Values estimated by a neural network for real and hypothetical materials (not simulated directly):

| compound | symmetry | case | theory | activation energy for migration [eV] |
|---|---|---|---|---|
| Ir$_2$NbSi | Cmcm, no. 63 | interstitial iridium (Ir$_{\mathrm{i}}$) diffusion, path: the easiest | ML-r2SCAN on a learned potential's paths | 1.08 |